Estimates from a network trained on simulations for possibly hypothetical materials.

Ca₃₆Ce₂Zn₂₈In₃ (I-42m) | ML-DFT (r2SCAN) | LSPR quality factor −ε′/ε″ (λ = 633 nm) 0.91
Y₂Ni₂Au (Immm) | ML-DFT (r2SCAN) | LSPR quality factor −ε′/ε″ (λ = 633 nm) 0.13
Sc₅Se₄Cu (I4/m) | ML-DFT (r2SCAN) | LSPR quality factor −ε′/ε″ (λ = 633 nm) 0.18
Ni₂RhCu (Fm-3m) | ML-DFT (r2SCAN) | LSPR quality factor −ε′/ε″ (λ = 633 nm) 0.63